Properties predicted by machine learning (not simulated directly)

According to ML-r2SCAN, InFeTeSe [No. 160] has a shear modulus of 9.7 GPa.
According to ML-r2SCAN, a neutral C vacancy in Hf5YC5 [C2/m] (C-rich) has a formation energy of 1.81 eV.
At the ML-r2SCAN level, OsRu on amorphous HfO2 (remark: a learned potential made the glass; this method failed a lab check) shows an effective work function of 4.41 eV.
According to ML-r2SCAN, K4CrO5 [I4] has a shear modulus of 13.7 GPa.
At the ML-r2SCAN with HSE06 band edges level, a VPd₃ contact to AlGaN₂(10-10) (remark: this method failed a lab check) shows an electron barrier of 1.83 eV.
At the ML-r2SCAN+rVV10 level, Pb(111) on MoN(0001) (δ-MoN structure) (remark: this method failed a lab check) shows a work of separation of 1.38 J/m².
At the ML-HSE06+D3 level, Ti₂VO₄ [No. 74] shows an estimated band gap of 1.31 eV.
At the ML-r2SCAN level, SrScAlTiO6 [P3m1] shows a static dielectric constant of 25.5.
According to ML-r2SCAN+rVV10, C15H15Br2Cu2N3O3 [P-1] has a bulk modulus of 16.5 GPa.
According to ML-r2SCAN+rVV10, Zn₂₈.₄Al₈Sn₆.₂Ga₁.₈O₅₅.₆ glass (remark: a learned potential made the glass) has a density of 5.31 g/cm³.
At the ML-HSE06 level, RhSbS₄ [No. 24] shows an estimated band gap of 1.78 eV.
At the ML-r2SCAN level, amorphous Mo oxide (remark: a learned potential made the glass) shows a static dielectric constant of 13.8.
At the ML-r2SCAN level, La(CO3)F [P-62c] shows a shear modulus of 45.5 GPa.
According to ML-RPBE, Zr₂ZnGa₃(11-1) surface [No. 8] has an adsorption energy of H by RPBE of -0.27 eV.
According to ML-r2SCAN, CsRb₂Ta₃O₆(AsO₃)₂(001) surface [No. 38] has a surface energy of 0.31 J/m².
According to ML-HSE06, Si2Ir2Pt [C2/m] has an estimated band gap of 0.00 eV.